ML-hybrid DFT (HSE06) predicts that P1 Sn1 Te3 Zn1 [P-1, triclinic] has a predicted direct gap E_g^dir of 1.1 eV. ML-DFT (r2SCAN) gives Li2 Pa1 Rb2 S4 [C2/m, monoclinic] a predicted direct gap E_g^dir of 0.8 eV. ML-DFT (r2SCAN) predicts that La4 O13 Si3 Sr1 [P21/m, monoclinic] has a predicted direct gap E_g^dir of 5.3 eV. ML-GW (G₀W₀@r²SCAN) gives Ba1 Gd1 N7 Si4 [P63mc, hexagonal] a predicted direct gap E_g^dir of 4.8 eV.